Ge8BC8P (P3m1)
functional: ML-r2SCAN+rVV10
isotopically pure average lattice thermal conductivity at room temperature (r2SCAN, BTE): 238 W/mK

SrSiOsO6 (P-31c), at 300 K
functional: ML-r2SCAN meta-GGA
phonon thermal conductivity of the isotopically pure crystal: 4.9 W/mK

CsRbLu4F14 (Cmmm), at 300 K
functional: ML-r2SCAN meta-GGA
phonon thermal conductivity of the isotopically pure crystal: 1.87 W/mK

Ga2BVO6 (C2/c), at 300 K
functional: ML-r2SCAN+U
phonon thermal conductivity of the isotopically pure crystal: 16.7 W/mK

P2O5 (C2221), at 300 K
functional: ML-r2SCAN meta-GGA
phonon thermal conductivity of the isotopically pure crystal: 4.8 W/mK

Ba4Sr6Ca2Te3WO24 (Pc), at 300 K
functional: ML-r2SCAN meta-GGA
phonon thermal conductivity of the isotopically pure crystal: 1.12 W/mK

ZrSn2O6 (P21), at 300 K
functional: ML-r2SCAN meta-GGA
phonon thermal conductivity of the isotopically pure crystal: 14.0 W/mK

FeCoF6 (R-3), at 300 K
functional: ML-r2SCAN+U
phonon thermal conductivity of the isotopically pure crystal: 9.4 W/mK

RbTaOBr4 (C2)
functional: ML-r2SCAN meta-GGA
isotopically pure average lattice thermal conductivity at room temperature (r2SCAN, BTE): 1.02 W/mK

ZnMnAs4S8 (P21), at 300 K
functional: ML-r2SCAN meta-GGA
phonon thermal conductivity of the isotopically pure crystal: 1.58 W/mK

Nb4SbO8(PO4)3 (P-4), at 300 K
functional: ML-r2SCAN meta-GGA
phonon thermal conductivity of the isotopically pure crystal: 3.4 W/mK

LaAmV2O8 (I-4), at 300 K
functional: ML-r2SCAN meta-GGA
phonon thermal conductivity of the isotopically pure crystal: 3.9 W/mK

calcium thioaluminate (CaAl2S4) (Fd-3m)
functional: ML-r2SCAN+rVV10
isotopically pure average lattice thermal conductivity at room temperature (r2SCAN, BTE): 3.8 W/mK

VLiO3 (Pc), at 300 K
functional: ML-r2SCAN meta-GGA
phonon thermal conductivity of the isotopically pure crystal: 2.42 W/mK

lithium tellurate (Li2TeO4) (P4122), at 300 K
functional: ML-r2SCAN meta-GGA
phonon thermal conductivity of the isotopically pure crystal: 4.2 W/mK

Mg9MnO10 (Cmmm), at 300 K
functional: ML-r2SCAN+U
phonon thermal conductivity of the isotopically pure crystal: 24.4 W/mK